Output of a DFT surrogate for known or invented materials (not simulated directly):

Q: What does ML-r2SCAN+U and HSE06 give for Co<sub>3</sub>O<sub>14</sub>P<sub>2</sub>Sr<sub>3</sub>Te in P321, #150?
A: The electronic part of the relative permittivity (ε<sub>el</sub>) is 3.03.

Task: estimate the ML-r2SCAN with HSE06 band edges result for an O vacancy defect (Vac<sub>O</sub>) in plutonia in Pca2<sub>1</sub>, #29 (growth conditions giving the lowest defect formation energy) (remark: further charges may be stable).
Answer: formation energy with the Fermi level at midgap -0.86 eV

Task: estimate the ML-r2SCAN+rVV10 result for Tl2CeAg2S4 in C2/m.
Answer: electron band mass 29 m_e

Q: What does ML-r2SCAN give for glassy SiAlBSrO<sub>x</sub> (Si:Al:B:Sr = 35:33:18:14) (remark: a learned potential made the glass)?
A: The static dielectric constant is 6.21.

Task: estimate the ML-r2SCAN result for Ta<sub>3</sub>V<sub>8</sub>Zr in P3m1, #156.
Answer: unscreened plasma frequency 2.47 eV

Q: What does ML-r2SCAN+rVV10 give for ML MoSe<sub>2</sub> in contact with Pd(100)?
A: The work of separation without relaxation is 1.46 J m-2.

Q: What does ML-r2SCAN+rVV10 give for a two-layer YGeTe slab (remark: this method failed a lab check)?
A: The work of separation W<sub>sep</sub> is 0.368 J m-2.

Task: estimate the ML-HSE06 + spin-orbit coupling result for the In<sub>x</sub>Ga<sub>1−x</sub>Sb (x = 0.3125)/AlSb heterojunction grown on InP(001) (remark: this method failed a lab check).
Answer: band offset VBM(In<sub>0.3125</sub>Ga<sub>0.6875</sub>Sb) − VBM(AlSb) 0.58 eV

Task: estimate the ML-r2SCAN result for BaMgCuNiRh8 in Pmm2.
Answer: predicted band gap E<sub>g</sub> 0.00 eV

Task: estimate the ML-r2SCAN result for Ga3Cu on amorphous HfO2 (remark: a learned potential made the glass; this method failed a lab check).
Answer: Φ<sub>m</sub>,eff 3.88 eV

Q: What does ML-r2SCAN+rVV10 give for glassy GeBSiO<sub>x</sub> (Ge:B:Si = 49:36:15) (remark: a learned potential made the glass)?
A: The density is 2.89 g/cc.

Q: What does ML-r2SCAN+rVV10 give for As<sub>7</sub>Bi<sub>24</sub>CoSe<sub>48</sub> in P1, #1?
A: The G-modulus is 11.9 GPa.

Q: What does ML-r2SCAN+U give for CoMnS<sub>6</sub>Sm<sub>2</sub> in P2<sub>1</sub>/c, #14?
A: The G-modulus is 42.2 GPa.

Q: What does ML-r2SCAN give for amorphous Ba48As43In9 oxide (remark: a learned potential made the glass)?
A: The static dielectric constant is 11.8.

Task: estimate the ML-r2SCAN result for the (021) face of CuGa<sub>2</sub>La in Cmcm, #63.
Answer: surface formation energy 1.12 J m-2

Task: estimate the ML-HSE06 result for CuBSe2 in Pna21.
Answer: static dielectric constant κ 8.5